Estimates, from a fitted model

# ML-estimated highest zone-centre phonon frequency [cm⁻¹]; ML-estimated thermal conductivity [W/(cm K)]; ML-estimated elastic modulus [gigapascals]; ML-estimated volume per atom [Å³ per atom]; ML-estimated formation energy [eV/at.]
Mg₀.₉₉₄Cr₁.₆₁Al₀.₀₀₃O₄.₃₉₁: 800 0.050 170 10.63 -2.37
Hg₀.₉₃Zn₀.₀₇S: 330 0.0078 40 24.3 -0.30
C6S5Br2N2: 2000 0.022 16 18.64 0.27
Sr₃(AsO₄)₂ (strontium arsenate): 880 0.025 100 13.89 -2.62
SiAg₂: 280 0.35 90 16.73 0.08
Al₂Ca₃O₄: 620 0.035 150 14.42 -2.77
SrSbC5: 1900 0.16 80 16.56 -0.01
rhombohedral SrMgHf₂O₆ (No. 148): 780 0.037 240 12.29 -3.63